Estimates, from a fitted model

For each compound: ML-estimated T_m [K]; ML-estimated enthalpy of formation [eV/atom]; ML-estimated Debye temperature Θ_D [kelvin]; ML-estimated compression modulus [GPa]; ML-estimated thermal conductivity [W/(m K)]
F8 Sr1 Zn3: 1200 -3.04 341 72 1.9
Bi1 Rb9 Te6: 1004 -1.02 124 14.7 0.53
B2 Zr3: 2190 -0.68 441 148 23
Dy2V2PdSe2S7: 1281 -1.28 248 51 1.4
H18 N4 S4 Te16: 523 -0.06 162 15.1 1.2
F2 O1 S1: 164 -1.56 159 6.2 1.4
F6 Pb2 Zn1: 982 -2.42 244 61 1.1
Br6 Se1: 352 -0.15 119 9.6 0.69